Machine-learning estimates, not calculations

* PtIn₂(111) on top of MoP₂(021): estimated r2SCAN+rVV10 work of separation 1.69 J/m2
* IrO₂(101) on top of TaP(001): estimated r2SCAN+rVV10 work of separation 5.6 J/m2
* ThN(111) on top of CuAl₂(110): estimated r2SCAN+rVV10 work of separation 2.92 J/m2
* I-43m Pd16S7(110) on P-4m2 InGaSb2(112) [zincblende (110)]: estimated r2SCAN+rVV10 (remark: this method failed a lab check: work of separation) work of separation 1.87 J/m2
* AgMg(110)/GeO₂(101) (rutile structure): estimated r2SCAN+rVV10 (remark: this method failed a lab check: a work of adhesion's change between two substrates) work of separation 2.67 J/m2
* TaSi₂(0001) on top of TiB₂(10-11): estimated r2SCAN+rVV10 work of separation 4.08 J/m2
* P63/mmc NiSb(10-11) on P6/mmm LaGa2(10-12): estimated r2SCAN+rVV10 work of separation 2.36 J/m2
* hexagonal CdSe(10-10) on top of Ba₃V₂O₈(01-15): estimated r2SCAN+rVV10 work of separation 0.55 J/m2
* Mo₃Ga(100) on top of InGaN₂(010) [wurtzite (10-10)]: estimated r2SCAN+rVV10 (remark: this method failed a lab check: work of separation) work of separation 3 J/m2
* HfMo₂(111) on top of Ru(0001): estimated r2SCAN+rVV10 work of separation 5.86 J/m2
* Pm-3m NbO(100) on I4/mcm Zr2Ni(101): estimated r2SCAN+rVV10 work of separation 3.31 J/m2
* P-3m1 SiTe2(0001) on P63mc GaN(10-10): estimated r2SCAN+rVV10 (remark: this method failed a lab check: work of separation) work of separation 0.51 J/m2
* RhTe(10-10) on top of AlInAs₂(112) [zincblende (110)]: estimated r2SCAN+rVV10 (remark: this method failed a lab check: work of separation) work of separation 1.12 J/m2
* P63/mmc AlTi4N3(0001) on P4/mbm Nb3B2(110): estimated r2SCAN+rVV10 work of separation 5.32 J/m2
* Nb₅Se₄(100) on top of SnTe(100): estimated r2SCAN+rVV10 (remark: this method failed a lab check: work of separation) work of separation 0.28 J/m2
* Sr₂NBr(10-14) on top of LiZnN(110): estimated r2SCAN+rVV10 work of separation 0.96 J/m2
* Co₂B(101) on top of TaB(001): estimated r2SCAN+rVV10 work of separation 4.21 J/m2
* NbAs(001) on top of Sc₃InN(100): estimated r2SCAN+rVV10 work of separation 2.63 J/m2
* CoPt(101) on top of ScSi(111): estimated r2SCAN+rVV10 work of separation 3.29 J/m2
* Hf(0001)/Ti-ended CaTiO₃(010) (orthorhombic perovskite type): estimated r2SCAN+rVV10 (remark: this method failed a lab check: a work of adhesion's change between two substrates) work of separation 2.83 J/m2
* PrMg₂(111) on top of Cs₂PbCl₆(100): estimated r2SCAN+rVV10 (remark: this method failed a lab check: work of separation) work of separation 0.95 J/m2
* Pm-3m HoHg(111) on Im-3m Na(110): estimated r2SCAN+rVV10 work of separation 1.06 J/m2
* I4/mmm Pt2Si(112) on Pm-3n V3Sb(110): estimated r2SCAN+rVV10 work of separation 4.85 J/m2
* BiSe₂(100) on top of CuInSe₂(110): estimated r2SCAN+rVV10 work of separation 0.72 J/m2
* LaCuO₃(01-12) on top of NiSb(10-11): estimated r2SCAN+rVV10 work of separation 2.59 J/m2
* PtGe(001) on top of BaSe₃(100): estimated r2SCAN+rVV10 (remark: this method failed a lab check: work of separation) work of separation 0.72 J/m2
* Ti₃O(0001) on top of Sc₃InN(110): estimated r2SCAN+rVV10 work of separation 2.49 J/m2
* P63/mmc Tc(10-11) on P6/mmm VB2(10-11): estimated r2SCAN+rVV10 work of separation 4.61 J/m2
* TaSi₂(0001) on top of YH₂(111): estimated r2SCAN+rVV10 work of separation 2.43 J/m2
* P6/mmm ThIr5(10-10) on P63/mmc LaSeF(10-10): estimated r2SCAN+rVV10 (remark: this method failed a lab check: work of separation) work of separation 0.93 J/m2
* Ba₃SnO(100) on top of Y₂C₃(100): estimated r2SCAN+rVV10 work of separation 1.43 J/m2
* Fe(100) on top of TlBiS₂(01-12): estimated r2SCAN+rVV10 (remark: this method failed a lab check: work of separation) work of separation 2.1 J/m2